Crystal & Symmetry & System & Theory & Result \\
\hline
Co4 Hf1 P12 & Im-3 & - & ML-r2SCAN & modulus of rigidity (G) 118 GPa \\
As5 Ca2 & P2$_1$/c & neutral V$_\text{As}$, As-rich growth conditions & ML-r2SCAN & defect formation energy 0.89 eV \\